Q: What does ML-r2SCAN+rVV10 give for Se$_{73}$Te$_{24}$P$_{3}$ glass (remark: a learned potential made the glass)?
A: The density is 4.62 g/cm³.